Calculated results with some random noise added

When W on In's site next to interstitial O in InGaZnO4 (space group P2/m) (an ordered alloy) is calculated with approximate HSE06, the binding energy Eb (positive if bound) for W_In^+ + O_i^0 -> (W_In-O_i)^+ is 1.9 eV.